Machine-learning estimates, not calculations

ML-estimated HSE06 predicts that a Pd_C-Naᵢ pair in C (Fd-3m) has a binding energy Eb (> 0 is attractive) for Pd_C′′ + Naᵢ• ⇌ (Pd_C-Naᵢ)′ of 3.48 eV.

ML-HSE06 predicts that a Be_Si-Zr_Si pair in HfSiO₄ (I4₁/amd) (remark: shallow levels aren't counted) has a double acceptor level (-/2-) above Ev of 1.77 eV.

ML-estimated HSE06 gives Mn on Zr's site next to interstitial Be in ZrSiO4 (I41/amd) (remark: shallow levels aren't counted) a transition level (0/2-) above Ev of 5.93 eV.

ML-predicted HSE06 gives interstitial Cu next to interstitial N in CaF2 (Fm-3m) a binding energy Eb (> 0 is attractive) for Cuᵢ• + Nᵢ• ⇌ (Cuᵢ-Nᵢ)•• of 0.42 eV.

ML-HSE06 predicts that an In_Ge-Lu_Ge pair in α-quartz GeO₂ (P3₁21) has a binding energy Eb (> 0 is attractive) for neutral defects of 1.08 eV.

ML-estimated HSE06 gives Re migration by the vacancy mechanism in GaAs (F-43m) (zinc-blende, on Ga's site, paired with a vacancy of Ga, charge +1) a migration barrier of 2.43 eV.

surrogate HSE06 predicts that a Ba_Y-V_Y pair in C-type Y₂O₃ has a binding energy Eb (> 0 is attractive) for Ba_Y′ + V_Y′ ⇌ (Ba_Y-V_Y)′′ of 0.71 eV.

surrogate HSE06 gives Be on Hf's site next to interstitial N in monoclinic HfO2 (P21/c) a binding energy Eb (> 0 is attractive) for neutral defects of 4.81 eV.

ML-estimated HSE06 predicts that a Mg_Zn-Si_In pair in InGaZnO₄ (P2/m) (ordered alloy phase) has a binding energy Eb (> 0 is attractive) for Mg_Zn× + Si_In• ⇌ (Mg_Zn-Si_In)• of 0.08 eV.

ML-r2SCAN predicts that migration of the Sc_N–V_N pair in rock-salt ZrN (Fm-3m) has a migration barrier of 3.76 eV.

ML-HSE06 gives an Ag_Ga-Liᵢ pair in β-Ga₂O₃ a binding energy Eb (> 0 is attractive) for Fermi level in the middle of the gap of 1.34 eV.

estimated r2SCAN predicts that interstitial sulfur diffusion in corundum Al₂O₃ (R-3c) (q=0) has a migration barrier of 1.52 eV.

surrogate HSE06 predicts that an As_O-F_O pair in α-quartz SiO₂ has a binding energy Eb (> 0 is attractive) for As_O′ + F_O• ⇌ (As_O-F_O)× of 2.75 eV.

ML-estimated HSE06 predicts that an O_N-Re_Al pair in AlN (remark: shallow levels aren't counted) has a double donor level (2+/+) above Ev of 2.38 eV.

ML-predicted HSE06 gives a C_Cd-V_Te pair in CdTe a binding energy Eb (> 0 is attractive) for Fermi level in the middle of the gap of 0.38 eV.

estimated HSE06 gives a C_Si-Siᵢ pair in Si (remark: shallow levels aren't counted) a transition level (2+/0) above Ev of 0.34 eV.

ML-predicted HSE06 predicts that N on Si's site next to Zr on Si's site in 4H-SiC (P63mc) has a binding energy Eb (> 0 is attractive) for N_Si′ + Zr_Si× ⇌ (N_Si-Zr_Si)′ of 0.97 eV.

ML-HSE06 predicts that a Ba_Si-N_O pair in sinoite (Si₂N₂O) has a binding energy Eb (> 0 is attractive) for Ba_Si′′ + N_O′ ⇌ (Ba_Si-N_O)′′′ of -1.69 eV.

surrogate HSE06 gives a Cd_In-Lu_In pair in InP a binding energy Eb (> 0 is attractive) for neutral defects of 0.01 eV.

ML-estimated HSE06 gives a K_B-Zr_B pair in h-BN a binding energy Eb (> 0 is attractive) for neutral defects of 3.82 eV.

surrogate HSE06 predicts that a C_Ga-Hf_Ga pair in GaN (remark: shallow levels aren't counted) has a donor level (+/0) below Ec of 0.18 eV.

ML-HSE06 gives Ge on Hf's site next to interstitial F in HfZrO4 (Pc) (an ordered alloy) a binding energy Eb (> 0 is attractive) for neutral defects of 0.44 eV.

ML-HSE06 gives an I_O-Hᵢ pair in hexagonal La₂O₃ (P-3m1) a binding energy Eb (> 0 is attractive) for I_O′ + Hᵢ′ ⇌ (I_O-Hᵢ)′′ of 0.33 eV.

surrogate HSE06 predicts that Ba on Zr's site next to C on O's site in monoclinic ZrO2 (P21/c) (remark: shallow levels aren't counted) has a transition level (2+/-) above Ev of 3.34 eV.

surrogate HSE06 predicts that vanadium migration by the interstitial mechanism in Y3Al5O12 (Ia-3d) (garnet, charge +3) has a migration barrier of 1.17 eV.

surrogate HSE06 gives a Na_Si-O_N pair in beta-Si₃N₄ a binding energy Eb (> 0 is attractive) for Fermi level in the middle of the gap of 3.64 eV.

ML-predicted HSE06 predicts that a Sc_Ga-Mnᵢ pair in GaSb has a binding energy Eb (> 0 is attractive) for Sc_Ga× + Mnᵢ•• ⇌ (Sc_Ga-Mnᵢ)•• of 0.19 eV.

surrogate HSE06 gives a Mg_Al-S_As pair in AlAs a binding energy Eb (> 0 is attractive) for Fermi level in the middle of the gap of 0.86 eV.

ML-estimated HSE06 gives a F_Ge-Mg_Ge pair in Ge (remark: shallow levels aren't counted) an acceptor level (0/-) above Ev of 0.5 eV.

surrogate HSE06 gives a S_O-V_O pair in c-In₂O₃ (remark: shallow levels aren't counted) a transition level (4+/2+) above Ev of 0.95 eV.

surrogate HSE06 predicts that a B_Mg-Mnᵢ pair in MgO (remark: shallow levels aren't counted) has a double acceptor level (-/2-) above Ev of 6.22 eV.

ML-predicted HSE06 gives a Hᵢ-Znᵢ pair in ZnO (remark: shallow levels aren't counted) a transition level (3+/+) above Ev of 2.21 eV.